Neural-network predictions for real and hypothetical materials (not calculations)

ML-r2SCAN with HSE06 band edges gives IrSn deposited on diamond (001) (remark: this method failed a lab check) a hole barrier of 0.78 eV.
ML-r2SCAN gives V12Ga3As in Pmmm a mean sound speed of 3.48 km/s.